{"compound": "Fe4BrN2Cl", "space_group": "Fdd2, No. 43", "method": "ML-r²SCAN", "electronic permittivity": 7.69}
{"compound": "Ti7O9N2", "space_group": "C2/m", "method": "ML-r²SCAN", "shear modulus [GPa]": 93}